A fitted model's guesses for real and hypothetical materials.

a-C$_{19}$N$_{6}$Si$_{75}$ (2.463 g/cm3) by ML-r2SCAN+rVV10 (remark: a learned potential made the glass) → Young's modulus 151 GPa
a-ZrO$_{2}$–Ta$_{2}$O$_{5}$–K$_{2}$O (69.3 mol% ZrO$_{2}$, 17.6 mol% Ta$_{2}$O$_{5}$, 13.1 mol% K$_{2}$O) by ML-r2SCAN meta-GGA (remark: a learned potential made the glass) → total dielectric constant (electronic + ionic) 18.4
AlEr$_{3}$Fe$_{2}$S$_{8}$ [No. 5] by ML-r2SCAN meta-GGA (remark: without LO-TO splitting) → highest phonon wavenumber at q = 0 (without LO–TO splitting) 406 cm^-1
film of titanium(0001) on thorium dioxide (110) (fluorite type) by ML-r2SCAN+rVV10 with HSE06 band edges → barrier height Φ$_{Bn}$ 1.58 eV